Compound, Space group, System, Method, Remark, Result
NbMo4S8, F-43m, (111) surface, an ML model of the study of adsorption in HSE06 (starting from r2SCAN's structures), -, adsorption energy of OH by HSE06 -0.60 eV
Si61N29O6H4 glass (density 2.140 g/cm³), -, -, ML-DFT (r2SCAN), a learned potential made the glass, static dielectric constant 10.5
C8HN4O2Rb, P21/c, temperature: 300, ML-DFT (r2SCAN), -, mean lattice thermal conductivity with one isotope of each element at 300 K by the Boltzmann equation in r2SCAN 1.04 W/(m K)
δ-AlHO2, No. 31, T = 300 K, ML-DFT (r2SCAN), -, isotopically pure lattice thermal conductivity 31.0 W/(m K)
CaSeTeZn, No. 160, -, ML-hybrid DFT (HSE06), -, estimated band gap 2.54 eV
D03 Fe3Al(100) deposited on bcc Mo(100), -, -, ML-r2SCAN+rVV10, this method failed a lab check, work of separation 5.71 J/m²
intermetallic ScHf2Ni3, No. 123, -, ML-DFT (r2SCAN), -, energy of formation -0.43 eV/atom
tungsten nitride WN2, No. 227, Te incorporated on the W sublattice (TeW), ML-r2SCAN with HSE06 band edges, further charges may be stable, transition level above valence band (0/-1) 1.39 eV